Machine-learning estimates, not calculations

monoclinic ZrO2, Ta on Zr's site next to interstitial N by ML-estimated HSE06 (remark: shallow levels aren't counted) -> 0/-1 charge-state transition energy above the VBM 3.3 eV
3C-SiC, B on Si's site next to K on C's site by ML-predicted HSE06 -> binding energy in the neutral charge state 3.51 eV
Si2N2O in Cmc21, 1NN complex of the Ga_N substitutional defect with F on the O sublattice by ML-HSE06 (remark: shallow levels aren't counted) -> -1/-2 ionization level above the VBM 5.15 eV
wurtzite AlN in P63mc, substitutional Na on the Al sublattice next to Zn in place of one Al atom by estimated HSE06 -> energy gain upon Na_Al(0) + Zn_Al(0) → Na_Al–Zn_Al(0) 0.52 eV
monoclinic HfO2, Mn at a Hf site paired with Y replacing a Hf atom by ML-estimated HSE06 -> complex binding energy, Mn_Hf(-2) + Y_Hf(-1) → Mn_Hf–Y_Hf(-3) -0.34 eV
cubic Nb in No. 229, vanadium–vacancy pair moving on the niobium sublattice, bcc by ML-estimated r2SCAN -> migration barrier 1 eV
hexagonal GaN, first-neighbour pair formed by a single O interstitial and an interstitial N atom by ML-predicted HSE06 (remark: shallow levels aren't counted) -> 0/-1 thermodynamic level (from VBM) 2.34 eV
corundum (Al2O3), single H interstitial as a nearest neighbour of Sc at a site normally held by Al by surrogate HSE06 (remark: shallow levels aren't counted) -> thermodynamic charge transition level (+1/-1) from the valence band 5.21 eV
germanium, 1NN complex of Mo occupying one Ge site with a single Mn interstitial by ML-predicted HSE06 -> Fermi-level-dependent binding energy at mid-gap 0.72 eV
hafnon, HfSiO4, nearest-neighbour pair of Ga at a site normally held by Si and a single C interstitial by ML-estimated HSE06 (remark: shallow levels aren't counted) -> -1/-2 ionization level above the VBM 5.04 eV
ZnO in P63mc, mobile interstitial He in the +2 charge state, wurtzite by ML-estimated HSE06 -> migration energy 1.06 eV
ceria (CeO2) in Fm-3m, Mo_Ce-N_O complex by surrogate HSE06 -> binding energy (positive if they attract) (Mo_Ce(+1) + N_O(-1) → Mo_Ce–N_O(0)) 0.82 eV
bulk hexagonal BN, Be_B substitutional defect in the first coordination shell of a single In atom replacing B by estimated HSE06 -> binding energy (positive if they attract) (Be_B(0) + In_B(+1) → Be_B–In_B(+1)) 1.29 eV
HfZrO4, +2 state of Mn(i), ordered ferroelectric by ML-r2SCAN -> long-range migration barrier 2.33 eV
diamond cubic Si, nearest-neighbour configuration of an interstitial Si atom and Pd occupying one Si site by ML-HSE06 (remark: shallow levels aren't counted) -> transition level above valence band (+2/+1) 0.15 eV
β-Ga2O3, Lu-on-Ga substitution directly beside an empty O lattice site by ML-estimated HSE06 -> binding energy of the pair in charge state 0 -0.11 eV